Surrogate-model predictions for known or invented materials:

Calculations on Ni₃Pb in contact with amorphous hafnium oxide with ML-r²SCAN (remark: a learned potential made the glass; this method failed a lab check) yield an eWF of 4.16 eV. Calculations on Sr on the Ag site in AgInSeS [Cc] with ML-HSE06 (remark: further charges may be stable) yield an ε(+/0) − E_v of 1.20 eV. With ML-HSE06, we obtain for amorphous Si₀.₈₉Y₀.₀₈Mg₀.₀₃O₁.₀₀₆N₀.₆₁₆ (remark: a learned potential made the glass) an estimated electronic band gap taking tail states into account of 4.48 eV. With ML-r2SCAN+rVV10, we obtain for C₁₇H₁₃N₃O₂S [P-1] a hole effective mass m_h* of 8.9 m_0.